Estimates for ideal, clean interfaces

crystal & functional & remark & work of separation [J/m2] \\
\hline
YPt$_2$(100) on an AuSn(10$\bar{1}$0) substrate & ML-estimated r2SCAN+rVV10 & - & 2.58 \\
P6/mmm TiB2(10-11) on I4/mmm Pt2Si(101) & ML-estimated r2SCAN+rVV10 & - & 2.89 \\
Cu(110) on a Cu$_6$Sn$_5$(100) substrate & ML-estimated r2SCAN+rVV10 & - & 2.55 \\
Co$_2$FeAl(110) on an Ir(111) substrate & ML-estimated r2SCAN+rVV10 & - & 5.11 \\
BaNbO$_3$(100) on an Y$_3$Ge$_5$(001) substrate & ML-estimated r2SCAN+rVV10 & - & 1.83 \\
CuPd(110) on top of litharge-type SnO(001) & ML-estimated r2SCAN+rVV10 & this method failed a lab check: a work of adhesion's change between two substrates & 1.81 \\
LaZn(110) on a hexagonal C(0001) substrate & ML-estimated r2SCAN+rVV10 & - & 0.87 \\
TiSi$_2$(010) [Fddd] on a TaN(10$\bar{1}$0) [P$\bar{6}$m2] substrate & ML-estimated r2SCAN+rVV10 & - & 2.1 \\